Neural-network predictions for known or invented materials

## Zn2Ni (space group No. 189), neutral Zn vacancy defect, at the Zn-rich extreme
ML-r2SCAN results
defect formation energy: 1.05 eV

## AlInN2 (space group No. 122), neutral N vacancy defect, at the N-rich extreme
ML-r2SCAN results
defect formation energy: 2.96 eV

## PdIrFe4Nb2 (space group No. 215), neutral Nb vacancy defect, at the Nb-rich extreme
ML-r2SCAN results
defect formation energy: 2.23 eV

## Pt3Co2 (space group No. 139), neutral Pt vacancy defect, at the Pt-rich extreme
ML-r2SCAN results
defect formation energy: 1.64 eV

## silver gallium oxide (AgGaO2) (space group No. 166), neutral Ga vacancy defect, at the Ga-rich extreme
ML-r2SCAN results
defect formation energy: 8.50 eV

## SnAlN (space group No. 31), neutral N vacancy defect, at the N-rich extreme
ML-r2SCAN results
defect formation energy: 3.74 eV

## Ru2SbTe3 (space group Pm), neutral Te vacancy, Te-rich
ML-r2SCAN results
defect formation energy: 3.30 eV

## Ca2SmNbO6 (space group C2/m), neutral O vacancy, O-rich
ML-r2SCAN results
defect formation energy: 6.57 eV

## germanium(IV) sulfide (GeS2) (space group No. 194), neutral S vacancy defect, at the S-rich extreme
ML-r²SCAN+rVV10 results
defect formation energy: 1.16 eV

## SrAl4O7 (space group C2/c), neutral Sr vacancy, Sr-rich
ML-r2SCAN results
defect formation energy: 11.10 eV

## spinel dilithium molybdate, neutral O vacancy defect, at the O-rich extreme
ML-r2SCAN results
defect formation energy: 5.14 eV

## Au4Cs3Se4 (space group No. 194), neutral Cs vacancy defect, at the Cs-rich extreme
ML-r2SCAN results
defect formation energy: 3.54 eV

## Ta2C3 (space group No. 115), neutral C vacancy defect, at the C-rich extreme
ML-r2SCAN results
defect formation energy: -0.55 eV

## Hf2VO8As (space group No. 119), neutral As vacancy defect, at the As-rich extreme
ML-r2SCAN results
defect formation energy: 5.15 eV

## NiH22C26NO2 (space group No. 1), neutral N vacancy defect, at the N-rich extreme
ML-r²SCAN+rVV10 results
defect formation energy: 2.33 eV

## GaFe6Mo (space group No. 187), neutral Mo vacancy defect, at the Mo-rich extreme
ML-r2SCAN results
defect formation energy: 1.49 eV

## BiPt2Tb (space group No. 62), neutral Pt vacancy defect, at the Pt-rich extreme
ML-r2SCAN results
defect formation energy: 0.79 eV

## FeScO3 (space group No. 161), neutral O vacancy defect, at the O-rich extreme
ML-r2SCAN results
defect formation energy: 4.80 eV

## Sn5Te2S8 (space group No. 82), neutral Sn vacancy defect, at the Sn-rich extreme
ML-r2SCAN results
defect formation energy: 1.80 eV

## VNiN2 (space group No. 194), neutral N vacancy defect, at the N-rich extreme
ML-r2SCAN results
defect formation energy: 0.50 eV

## GaSiP3 (space group Pnma), neutral Ga vacancy, Ga-rich
ML-r2SCAN results
defect formation energy: 2.00 eV

## Ge2SeS (space group No. 26), neutral Ge vacancy defect, at the Ge-rich extreme
ML-r²SCAN+rVV10 results
defect formation energy: 1.36 eV

## Ni11Cu7O24 (space group No. 1), neutral Ni vacancy defect, at the Ni-rich extreme
ML-r²SCAN+U results
defect formation energy: 3.70 eV

## Ni2CoInZr2Mg (space group No. 194), neutral Ni vacancy defect, at the Ni-rich extreme
ML-r2SCAN results
defect formation energy: 1.18 eV

## Al3SnGa3Ge2 (space group No. 189), neutral Al vacancy defect, at the Al-rich extreme
ML-r2SCAN results
defect formation energy: 0.08 eV

## ZnAg2GeS4 (space group No. 7), neutral Zn vacancy defect, at the Zn-rich extreme
ML-r2SCAN results
defect formation energy: 3.49 eV

## Ag5PTe2S4 (space group Amm2), neutral S vacancy, S-rich
ML-r²SCAN+rVV10 results
defect formation energy: 1.19 eV

## CaBa3GeN4 (space group No. 198), neutral N vacancy defect, at the N-rich extreme
ML-r2SCAN results
defect formation energy: 1.79 eV

## Ta3NaN4 (space group No. 164), neutral N vacancy defect, at the N-rich extreme
ML-r2SCAN results
defect formation energy: 2.65 eV

## Th3Cu2S7 (space group No. 14), neutral Th vacancy defect, at the Th-rich extreme
ML-r²SCAN+rVV10 results
defect formation energy: 8.18 eV

## Ge3TiO8 (space group No. 2), neutral O vacancy defect, at the O-rich extreme
ML-r2SCAN results
defect formation energy: 4.33 eV

## VAgRb2Te2Se2 (space group No. 43), neutral Ag vacancy defect, at the Ag-rich extreme
ML-r²SCAN+rVV10 results
defect formation energy: 0.93 eV